Machine-learning estimates, not calculations

β-Mo2N(001) on top of tetragonal PbTiO3(210); surrogate r2SCAN+rVV10 (remark: this method failed a lab check: work of separation); work of separation (WoS) 2.22 J m-2
α-Ga(100) on top of AuCu3-type TmIn3(100); surrogate r2SCAN+rVV10; work of separation (WoS) 1.68 J m-2
Pnma Pt3Ge2(001) on Pm-3m SrHg(100); surrogate r2SCAN+rVV10; work of separation (WoS) 2.36 J m-2
β-Mo2N(101) on top of tetragonal ZrO2(101); surrogate r2SCAN+rVV10 (remark: this method failed a lab check: work of separation); work of separation (WoS) 2.23 J m-2
Pm-3m BaNbO3(100) on Pm-3m SrHg(111); surrogate r2SCAN+rVV10; work of separation (WoS) 1.36 J m-2
W(110)/Ti-ended 211 MAX-structured Ti2GaC(0001); surrogate r2SCAN+rVV10 (remark: this method has passed no lab check, and failed one on pairs that react); interfacial cleavage energy 5.72 J m-2
Pnnm CuSe2(101) on Pnnm In4Te3(010); surrogate r2SCAN+rVV10 (remark: this method failed a lab check: work of separation); work of separation (WoS) 0.33 J m-2
monoclinic MoO2(10-1) on top of hexagonal AlN(11-20); surrogate r2SCAN+rVV10 (remark: this method failed a lab check: work of separation); work of separation (WoS) 1.91 J m-2
fcc Ag(110) on top of rutile RuO2(100); surrogate r2SCAN+rVV10; work of separation (WoS) 1.26 J m-2
P21/c MoO2(010) on Fm-3m Al(110); surrogate r2SCAN+rVV10; work of separation (WoS) 2.01 J m-2
ε-ZnO2H2(001) on top of orthorhombic AlGaN2(010) [wurtzite (10-10)]; surrogate r2SCAN+rVV10; work of separation (WoS) 1.95 J m-2
Ir(111)/ζ-Fe2N-structured Mo2C(101); surrogate r2SCAN+rVV10 (remark: this method has passed no lab check, and failed one on pairs that react); interfacial cleavage energy 4.46 J m-2
Pm-3m Ni3Si(110) on P-62m SrAs(10-10); surrogate r2SCAN+rVV10 (remark: this method failed a lab check: work of separation); work of separation (WoS) 2.63 J m-2
cubic CoSi(111) on top of cubic CoGa(111); surrogate r2SCAN+rVV10; work of separation (WoS) 4.08 J m-2
hexagonal CrSb(10-10) on top of trigonal MgO2H2(0001); surrogate r2SCAN+rVV10 (remark: this method failed a lab check: work of separation); work of separation (WoS) 0.22 J m-2
fcc Rh(100) on top of tetragonal BaTiO3(110); surrogate r2SCAN+rVV10 (remark: this method failed a lab check: work of separation); work of separation (WoS) 1.59 J m-2
P42/n Nb3Si(100) on P63/mmc Ti(0001); surrogate r2SCAN+rVV10; work of separation (WoS) 4.37 J m-2
fcc Au(110) on top of cubic YPd3(111); surrogate r2SCAN+rVV10; work of separation (WoS) 2.77 J m-2
tetragonal FePt(100) on top of rhombohedral Ge4As2Te7(0001); surrogate r2SCAN+rVV10 (remark: this method failed a lab check: work of separation); work of separation (WoS) 1.74 J m-2
tetragonal Mo3B2(201) on top of orthorhombic VB(010); surrogate r2SCAN+rVV10; work of separation (WoS) 5.35 J m-2
orthorhombic V3B4(110) on top of cubic RbH(100); surrogate r2SCAN+rVV10 (remark: this method failed a lab check: work of separation); work of separation (WoS) 0.98 J m-2
Al(001)/Sr-ended orthorhombic perovskite-structured SrZrO3(010); surrogate r2SCAN+rVV10 (remark: this method failed a lab check: a work of adhesion's change between two substrates); interfacial cleavage energy 1.06 J m-2
chalcopyrite CaGeN2(110) on top of tetragonal Bi2O2Te(101); surrogate r2SCAN+rVV10; work of separation (WoS) 0.84 J m-2
Ga(010)/Ti-ended aluminium diboride-structured TiB2(0001); surrogate r2SCAN+rVV10 (remark: this method has passed no lab check, and failed one on pairs that react); interfacial cleavage energy 4.01 J m-2